Estimated by a model fitted to DFT

Q: What does estimated hybrid DFT (HSE06) give for W on Ga's site next to interstitial Ga in wurtzite GaN (space group P63mc) (remark: shallow levels aren't counted)?
A: The ε(+2/+1) − E_v is 2.13 eV.

Q: What does ML-predicted hybrid DFT (HSE06) give for the (O_Si–Mg_Si) defect complex in 3C-SiC (remark: shallow levels aren't counted)?
A: The ε(+1/0) − E_v is 0.38 eV.

Task: estimate the estimated hybrid DFT (HSE06) result for P on Ge's site next to interstitial Cl in diamond-cubic Ge (space group Fd-3m) (remark: shallow levels aren't counted).
Answer: ε(+1/0) − E_v 0.38 eV

Task: estimate the ML-hybrid DFT (HSE06) result for interstitial Li next to interstitial Mn in monoclinic HfO2 (space group P21/c) (remark: shallow levels aren't counted).
Answer: ε(+4/+3) − E_v 1.84 eV

Q: What does estimated hybrid DFT (HSE06) give for the (Si_Zr–Ba_Zr) defect complex in monoclinic ZrO2 (space group P21/c) (remark: shallow levels aren't counted)?
A: The ε(+1/0) − E_v is 0.6 eV.

Q: What does estimated hybrid DFT (HSE06) give for the (O_i–N_Si) defect complex in zinc-blende Si0.5Ge0.5 (space group F-43m) (an ordered alloy) (remark: shallow levels aren't counted)?
A: The acceptor ionization energy (0/-1) is 0.63 eV.

Q: What does estimated hybrid DFT (HSE06) give for the (P_Si–Ge_Si) defect complex in α-quartz SiO2 (remark: shallow levels aren't counted)?
A: The ε(+1/-1) − E_v is 5.52 eV.

Task: estimate the surrogate hybrid DFT (HSE06) result for Mg on Y's site next to interstitial vanadium (V, which isn't a vacancy) in cubic Y2O3 (space group Ia-3) (remark: shallow levels aren't counted).
Answer: ε(+2/+1) − E_v 2.73 eV

Task: estimate the ML-predicted hybrid DFT (HSE06) result for N on C's site next to Se on C's site in C (space group Fd-3m) (remark: shallow levels aren't counted).
Answer: ε(+2/+1) − E_v 0.68 eV

Task: estimate the ML-hybrid DFT (HSE06) result for the (Ni_i–Mn_i) defect complex in diamond cubic Si (remark: shallow levels aren't counted).
Answer: ε(+2/+1) − E_v 0.3 eV

Task: estimate the ML-estimated hybrid DFT (HSE06) result for the (H_i–Ca_B) defect complex in hexagonal BN (remark: shallow levels aren't counted).
Answer: ε(0/-2) − E_v 5.01 eV

Task: estimate the surrogate hybrid DFT (HSE06) result for the (Cr_i–F_O) defect complex in ordered Hf0.5Zr0.5O2 (space group Pc) (an ordered alloy) (remark: shallow levels aren't counted).
Answer: ε(-1/-3) − E_v 5.34 eV

Task: estimate the ML-estimated hybrid DFT (HSE06) result for the (H_i–V_N) defect complex in sinoite (Si2N2O) (remark: shallow levels aren't counted).
Answer: ε(+2/0) − E_v 1.72 eV

Task: estimate the surrogate hybrid DFT (HSE06) result for the (Cr_i–V_Ga) defect complex in Ga1 In1 O4 Zn1 (space group P2/m) (an ordered alloy) (remark: shallow levels aren't counted).
Answer: acceptor ionization energy (0/-1) 1.96 eV

Q: What does ML-predicted hybrid DFT (HSE06) give for a vacancy of Al next to a vacancy of La in rhombohedral LaAlO3 (space group R-3c) (remark: shallow levels aren't counted)?
A: The ε(-3/-4) − E_v is 1.61 eV.

Q: What does ML-estimated hybrid DFT (HSE06) give for the (Re_Si–P_Si) defect complex in β-Si3N4 (remark: shallow levels aren't counted)?
A: The ε(-2/-3) − E_v is 5.24 eV.

Task: estimate the ML-estimated hybrid DFT (HSE06) result for Be on Al's site next to N on O's site in alpha-Al2O3 (space group R-3c) (remark: shallow levels aren't counted).
Answer: ε(+4/+3) − E_v 0.6 eV

Task: estimate the ML-hybrid DFT (HSE06) result for the (Si_S–F_S) defect complex in tungstenite (WS2) (space group P63/mmc) (remark: shallow levels aren't counted).
Answer: ε(+1/0) − E_v 0.22 eV

Q: What does ML-hybrid DFT (HSE06) give for the (Sb_Sr–In_Sr) defect complex in tetragonal SrTiO3 (space group I4/mcm) (remark: shallow levels aren't counted)?
A: The ε(+2/0) − E_v is 3.19 eV.

Q: What does estimated hybrid DFT (HSE06) give for the (Y_Ge–B_Ge) defect complex in alpha-quartz GeO2 (remark: shallow levels aren't counted)?
A: The acceptor ionization energy (0/-1) is 2.03 eV.

Q: What does ML-estimated hybrid DFT (HSE06) give for the (Cu_i–W_Ga) defect complex in cubic GaAs (remark: shallow levels aren't counted)?
A: The ε(+1/0) − E_v is 0.87 eV.

Q: What does ML-hybrid DFT (HSE06) give for the (N_i–Mn_Sc) defect complex in cubic Sc2O3 (space group Ia-3) (remark: shallow levels aren't counted)?
A: The ε(+2/+1) − E_v is 1.62 eV.

Task: estimate the ML-predicted hybrid DFT (HSE06) result for the (Zr_In–B_In) defect complex in bixbyite In2O3 (remark: shallow levels aren't counted).
Answer: ε(+2/+1) − E_v 0.42 eV

Task: estimate the estimated hybrid DFT (HSE06) result for the (V_Be–Ca_Be) defect complex in wurtzite BeO (remark: shallow levels aren't counted).
Answer: ε(+2/+1) − E_v 0.21 eV